Surrogate-model predictions

Q: What does ML-predicted HSE06 give for the P(W)–V(W) pair in 2H-WS2 in P63/mmc?
A: The association energy (positive means attraction) for P(W)⁻ + V(W)⁻ -> (P(W)–V(W))²⁻ is 0.04 eV.

Task: estimate the ML-estimated HSE06 result for the P(Al)–Mn(i) pair in θ-Al2O3 in C2/m (remark: shallow levels aren't counted).
Answer: ε(3+/4+) − Ev 1.91 eV

Task: estimate the ML-predicted r2SCAN result for interstitial vanadium diffusion in InP in F-43m (zinc-blende, q = +2).
Answer: migration barrier 1.4 eV

Task: estimate the ML-HSE06 result for the Ag(Hf)–Na(i) pair in monoclinic HfO2 in P21/c.
Answer: association energy (positive means attraction) for Ag(Hf)³⁻ + Na(i)⁺ -> (Ag(Hf)–Na(i))²⁻ 1.59 eV

Q: What does ML-HSE06 give for the Ta(Hf)–W(Hf) pair in HfZrO4 in Pc (an ordered alloy)?
A: The association energy (positive means attraction) for neutral pair from neutral constituents is 0.22 eV.

Task: estimate the ML-estimated HSE06 result for Zr(i) migration in WSe2 in P63/mmc (bulk 2H, q = +2).
Answer: migration barrier 1.74 eV

Q: What does estimated HSE06 give for Ni(i) migration in ZrO2 in P21/c (monoclinic, q = +1)?
A: The migration barrier is 2.46 eV.

Task: estimate the ML-predicted HSE06 result for Mg on Al's site next to Mn on Al's site in wurtzite AlN in P63mc.
Answer: association energy (positive means attraction) for EF = Ev + Eg/2 -0.34 eV